Surrogate-model predictions

When Au interstitial migration in GaP (F$\bar{4}$3m) (zinc-blende, 1+ charge state) is calculated with ML-r2SCAN meta-GGA, the migration barrier is 0.52 eV.